Wherever a method is named below, the value is a machine-learned estimate of what it would give, not a calculation or measurement. Some random noise has been added.

We consider a single ZnAs2V defect in Si (remark: all defects neutral), for which the surrogate HSE06 total binding energy is 5.3 eV.
The surrogate HSE06 result for the neutral-state binding energy of an extra W atom between lattice sites and a single Se atom replacing Si side by side in silicon is 0.8 eV.
Estimated interstitial trapping energy (energy before capture minus energy after, neutral charge states throughout) for an extra F atom between lattice sites held at a vacancy whose nearest neighbours include four Mg in germanium (surrogate HSE06): 4.6 eV.
The surrogate HSE06 number for the incremental binding energy (separate cluster and interstitial minus the combined complex, all neutral) of a single Al2V defect in silicon after capturing Cu at an interstitial site is about 3.0 eV.
The binding energy for the first-neighbour pair formed by the O_Ge substitutional defect and Au occupying one Si site in SiGe (F-43m) (remark: all defects neutral), according to surrogate HSE06, is about 1.9 eV.
The pair binding energy (neutral charge states, negative if unbound) for the first-neighbour pair formed by one C atom in place of a host Si atom and Al at an interstitial site in SiGe, according to surrogate HSE06, is 1.2 eV.
Result for the defect in Ge made by adding an extra Ni atom between lattice sites to a vacancy whose nearest neighbours include four S, surrogate HSE06 level, neutral-interstitial binding energy: about 1.24 eV.
According to surrogate HSE06, the trap binding energy (last interstitial only, all species neutral, positive if trapped) for the H interstitial attached to a vacancy decorated with four Sb on adjacent substitutional sites in Ge equals 0.89 eV.
Based on surrogate HSE06, the binding energy (neutral pair relative to its separate neutral parts, positive if bound) for a complex of Ag occupying one Ge site and Zr on the Ge sublattice at nearest-neighbour separation in SiGe is estimated at 0.9 eV.
The predicted binding energy (drop in energy from two distant neutral defects to one neutral pair) for As substituting for Si in the first coordination shell of B on the Si sublattice in SiGe, ordered as zinc blende (the real alloy is random), using surrogate HSE06, is 1.5 eV.
